Formula & Space group & Theory & Refractive index at 589 nm (E ⊥ c) \\
\hline
Na$_{2}$CdSiS$_{4}$ & I-4 & ML-r2SCAN shifted to the HSE06 gap & 2.1 \\
Ge$_{4}$Nb$_{2}$O$_{9}$ & P-3c1 & ML-r2SCAN+U shifted to the HSE06 gap & 2.5 \\